Properties predicted by machine learning:

TiPt₃/SiGe(110) metal-semiconductor junction | ML-r2SCAN with HSE06 band edges (remark: this method failed a lab check) | electron injection barrier 0.76 eV
V2AlC on c-BN(001) | ML-r2SCAN with HSE06 band edges (remark: this method failed a lab check) | electron injection barrier 2.73 eV
WC/GaAs(001) metal-semiconductor junction | ML-r2SCAN with HSE06 band edges (remark: this method failed a lab check) | electron injection barrier 0.60 eV
ScP on InAlAs2(001) | ML-r2SCAN with HSE06 band edges (remark: this method failed a lab check) | electron injection barrier 0.62 eV
TaRu on GaN(10-10) | ML-r2SCAN with HSE06 band edges (remark: this method failed a lab check) | electron injection barrier 0.70 eV
V₂H/SiGe(110) metal-semiconductor junction | ML-r2SCAN with HSE06 band edges (remark: this method failed a lab check) | electron injection barrier 0.62 eV
La₃Se₄/GaN(0001) metal-semiconductor junction | ML-r2SCAN with HSE06 band edges (remark: this method failed a lab check) | electron injection barrier 0.06 eV
ScIr₂/In₂AsP(110) metal-semiconductor junction | ML-r2SCAN with HSE06 band edges (remark: this method failed a lab check) | electron injection barrier -0.19 eV
V₃Pd/O-terminated diamond(001) metal-semiconductor junction | ML-r2SCAN with HSE06 band edges (remark: this method failed a lab check) | electron injection barrier 2.78 eV
HfPd3 on AlN(000-1) | ML-r2SCAN with HSE06 band edges (remark: this method failed a lab check) | electron injection barrier 2.50 eV
TiZn2 on c-BN(001) | ML-r2SCAN with HSE06 band edges (remark: this method failed a lab check) | electron injection barrier 3.06 eV
PdSn on 4H-SiC(000-1) | ML-r2SCAN with HSE06 band edges (remark: this method failed a lab check) | electron injection barrier 1.40 eV